Machine-learning estimates, not calculations

We ran surrogate HSE06 on Re in place of one Zr atom paired with substitutional Y on the Zr sublattice in monoclinic ZrO2 in P21/c (remark: shallow levels aren't counted) and found that its transition level above valence band (-2/-3) is 5.06 eV. We ran ML-estimated r2SCAN on Pt migration by the interstitial mechanism in Si in Fd-3m (diamond-cubic, charge +2) and found that its migration barrier is 0.78 eV. When Se_O with a neighbouring V_O in charge state +2 in bixbyite Y2O3 is calculated with ML-predicted r2SCAN, the energy barrier for diffusion (excluding formation) is 1.92 eV. We ran ML-r2SCAN on Re_int [+5] in TiO2 in I41/amd (anatase) and found that its kinetic barrier to long-range diffusion is 2.08 eV. We ran ML-HSE06 on Re occupying one Zr site and Mo at a site normally held by Si side by side in ZrSiO4 in I41/amd and found that its binding energy of the pair in charge state +1 is 0.64 eV. When a complex of a boron atom occupying a nitrogen site and gallium on the nitrogen site in h-BN in P63/mmc is calculated with estimated HSE06 (remark: shallow levels aren't counted), the -1/-2 thermodynamic level (from VBM) is 4.73 eV. When the 1NN complex of interstitial Na with Co at an interstitial site in diamond is calculated with ML-HSE06, the energy released by the reaction Co_i(+1) + Na_i(+1) → Co_i–Na_i(+2) is -0.89 eV. We ran ML-predicted HSE06 on the Be_i-F_i pair in monoclinic HfO2 and found that its complex binding energy, Be_i(+2) + F_i(-1) → Be_i–F_i(+1) is 0.99 eV. When P_O–V_O pair, q = +1 in Al2O3 (corundum) is calculated with ML-HSE06, the migration enthalpy is 2.73 eV. When the Cu_N–V_N complex in rock-salt TiN is calculated with estimated r2SCAN, the activation energy for migration is 3.28 eV. We ran ML-estimated HSE06 on Ag_int [-1] in HfSiO4 in I41/amd (zircon-type) and found that its migration barrier is 0.25 eV. We ran surrogate r2SCAN on Zn migration by the interstitial mechanism in SiC in F-43m (3C, charge 0) and found that its hopping barrier for long-range diffusion is 1.48 eV. We ran ML-HSE06 on the first-neighbour pair formed by Sb at a site normally held by In and one Zr atom in place of a host Ga atom in InGaZnO4 in P2/m (an ordered alloy) and found that its fixed-charge binding energy (q = +3) is -0.47 eV. We ran estimated r2SCAN on the +1 state of Ni atom at an interstitial site in AlAs (zinc-blende) and found that its hopping barrier for long-range diffusion is 0.38 eV. We ran surrogate HSE06 on Mg on Mo's site next to interstitial H in 2H-MoS2 in P63/mmc (remark: shallow levels aren't counted) and found that its -1/-2 thermodynamic level (from VBM) is 1 eV. When O on the N sublattice paired with substitutional Ni on the Al site at nearest-neighbour distance in wurtzite AlN is calculated with ML-estimated HSE06, the binding energy evaluated at mid-gap is 1.15 eV. We ran estimated HSE06 on the H_i-H_i complex in argutite (GeO2) (remark: shallow levels aren't counted) and found that its E(+2/0) − E_VBM is 3.52 eV. When a single Ca atom replacing Si paired with interstitial Na at nearest-neighbour distance in α-quartz SiO2 is calculated with surrogate HSE06, the binding energy of the +1 complex is 1.09 eV. We ran ML-r2SCAN on interstitial beryllium diffusion in ZnSe in F-43m (zinc-blende, charge +2) and found that its long-range migration barrier is 0.71 eV. When the N interstitial and the Ge monovacancy on neighbouring sites in diamond-cubic Ge in Fd-3m is calculated with ML-HSE06, the binding energy of the neutral pair is 2.3 eV. When a complex of a boron atom occupying a cerium site and a selenium atom occupying an oxygen site in fluorite CeO2 is calculated with surrogate HSE06, the binding energy in the neutral charge state is 2.11 eV. We ran ML-HSE06 on a nearest-neighbor pair of a S_O substitution and a potassium atom occupying a zinc site in wurtzite ZnO in P63mc and found that its binding energy (positive if they attract) (Fermi level at mid-gap) is -0.1 eV. We ran ML-predicted r2SCAN on hafnium migration by the interstitial mechanism in Ga2O3 in C2/m (β-phase, charge +2) and found that its kinetic barrier to long-range diffusion is 1.78 eV. When N substituting for O adjacent to Cl at a site normally held by O in rhombohedral LaAlO3 in R-3c is calculated with estimated HSE06 (remark: shallow levels aren't counted), the +5/+4 level relative to the VBM is 0.37 eV.